These calculated values have been blurred a little, so none is exact

We ran approximate HSE06 on the S_Si-N_i complex in diamond cubic Si and found that its binding energy (positive if they attract) (between neutral defects) is 1.1 eV.
When a nearest-neighbor pair of a V_Al vacancy and Cl on the O site in α-Al2O3 is calculated with approximate HSE06 (remark: Cl_O–v_Al can rearrange into a lower defect; v_Al can rearrange into a lower defect), the energy lowering upon pairing, Cl_O(+1) + v_Al(-1) → Cl_O–v_Al(0) is 3.08 eV.